Estimated by a model fitted to DFT

* 4H-silicon carbide, Cl–Ti complex (Cl_{C}–Ti_{Si}): ML-predicted HSE06 (remark: shallow levels aren't counted) acceptor ionization energy (0/1-) 2.73 eV
* silicon, pair made of a substitutional Ge impurity and vanadium in an interstitial position: surrogate HSE06 (remark: shallow levels aren't counted) (2+/1+) double donor level above the valence band 0.38 eV
* monoclinic HfO2 (P21/c), C on Hf's site next to Nb on Hf's site: surrogate HSE06 (remark: shallow levels aren't counted) (4+/3+) transition level above the valence band 0.07 eV
* gallium nitride, B–Fe complex (B_{Ga}–Feᵢ): ML-HSE06 (remark: shallow levels aren't counted) (1+/0) donor level above the valence band 2.72 eV
* low quartz (silica), As–Cu complex (As_{Si}–Cuᵢ): ML-predicted HSE06 (remark: shallow levels aren't counted) (3+/2+) triple donor level above the valence band 0.39 eV
* HfZrO4 (Pc), Fe on Zr's site next to Ge on Zr's site, an ordered alloy: ML-predicted HSE06 (remark: shallow levels aren't counted) (2-/4-) transition level above the valence band 4.43 eV
* alpha-aluminum oxide, C–F complex (C_{Al}–Fᵢ): estimated HSE06 (remark: shallow levels aren't counted) (2-/4-) transition level above the valence band 6.74 eV